This document contains no calculations or measurements, only machine-learned estimates of what each named method would give. Some random noise has been added.

Going by ML-estimated HSE06, the defect binding energy (pair and separate parts all uncharged, positive means bound) for a defect pair in silicon with substitutional N on the Si site next to one Ag atom in place of a host Si atom should be about 2.15 eV.
The pair binding energy for a defect pair in germanium with La on a host lattice site next to one Sn atom in place of a host Ge atom (remark: all defects neutral), according to ML-estimated HSE06, is 0.4 eV.
Note on a single vanadium interstitial as a nearest neighbour of substitutional Se on the Ge site in Ge (Fd-3m): neutral-state binding energy with ML-estimated HSE06 is 1.2 eV.
The ML-estimated HSE06 value of the pairwise binding energy for C substituting for Ge adjacent to one Ag atom in an interstitial position in Ge (Fd-3m) (remark: all defects neutral) is 0.03 eV.
The table lists the ML-estimated HSE06 neutral-interstitial binding energy for an interstitial Mn atom added to the vacancy-dopant cluster Bi4V in Si (Fd-3m) as about 0.6 eV.
Method: ML-estimated HSE06; property: attachment energy (one extra neutral interstitial joining a neutral cluster, positive if bound); structure: the vacancy-centred As4V cluster in silicon after capturing the S_i defect; value: 1.2 eV.
For an interstitial Mn atom paired with the Nb_Ge substitutional defect at nearest-neighbour distance in SiGe (F-43m), the pair binding strength (energy by which the neutral pair lies below its separate neutral constituents) expected from ML-estimated HSE06 is 1.1 eV.
System: one Ni atom in an interstitial position added to a vacancy decorated with four Zn on adjacent substitutional sites in silicon (remark: all defects neutral); functional: ML-estimated HSE06; binding energy of the added interstitial: about 1.42 eV.
